Surrogate-model predictions

## bixbyite Y2O3, +1 state of O-site P with an adjacent O vacancy
surrogate r2SCAN results
migration barrier: 2.03 eV

## wurtzite GaN, Ge on Ga's site next to interstitial Li
surrogate HSE06 results
remark: shallow levels aren't counted
transition level above valence band (+2/0): 3.19 eV

## GaP (F-43m), F(P) diffusing via V(P) carrying total charge -1, zinc-blende
surrogate r2SCAN results
rate-limiting migration barrier: 2.66 eV

## germanium, nearest-neighbour pair of interstitial Mn and the Co interstitial
ML-HSE06 results
binding energy (positive if they attract) (Co_i(+1) + Mn_i(0) + e⁻ → Co_i–Mn_i(0)): 0.47 eV

## 2H-WSe2 (P63/mmc), substitutional Mg on the W site paired with the Ga_W substitutional defect at nearest-neighbour distance
ML-estimated HSE06 results
remark: shallow levels aren't counted
transition level for +1/0 relative to the VBM: 0.05 eV

## rhombohedral LaAlO3 (R-3c), nearest-neighbour configuration of a single Be interstitial and Mo occupying one La site
ML-predicted HSE06 results
remark: shallow levels aren't counted
+4/+3 level, VBM-referenced: 2.05 eV

## Si2N2O (Cmc21), Zr on Si's site next to a vacancy of O
surrogate HSE06 results
energy lowering upon pairing, Zr_Si(-1) + v_O(-1) → Zr_Si–v_O(-2): 1.69 eV

## Sc2O3 (Ia-3), B migration by the interstitial mechanism, bixbyite, charge +1
ML-predicted r2SCAN results
migration barrier: 1.76 eV

## beta-Ga2O3 (C2/m), complex of Al substituting for Ga and N at an O site
surrogate HSE06 results
remark: shallow levels aren't counted
transition level for +3/+2 relative to the VBM: 0.88 eV

## polar orthorhombic HfO2, Ni_Hf-Si_Hf complex
ML-predicted HSE06 results
binding energy (positive if they attract) (between neutral defects): 0.82 eV

## zircon-type ZrSiO4, Ca_Si-V_Zr complex
estimated HSE06 results
binding energy (positive if they attract) (between neutral defects): 3.22 eV

## silicon, Cr_i interstitial beside a Sb atom occupying a Si site
estimated HSE06 results
fixed-charge binding energy for Sb_Si(+1) + Cr_i(+1) → Sb_Si–Cr_i(+2): -0.36 eV

## wurtzite BeO, +2 state of Fe_i
surrogate HSE06 results
migration enthalpy: 1.41 eV

## TaC (Fm-3m), Br migration by the vacancy mechanism, rock-salt, on Ta's site, paired with a vacancy of Ta
ML-predicted r2SCAN results
hopping barrier for long-range diffusion: 4.65 eV

## m-ZrO2, nearest-neighbor pair of a W atom occupying a Zr site and Ge substituting for Zr
surrogate HSE06 results
remark: shallow levels aren't counted
E(-1/-2) − E_VBM: 3.99 eV

## 2H-MoS2, single Ni interstitial paired with Ti on the Mo sublattice at nearest-neighbour distance
ML-HSE06 results
energy released by the reaction Ti_Mo(-2) + Ni_i(+1) → Ti_Mo–Ni_i(-1): 1.15 eV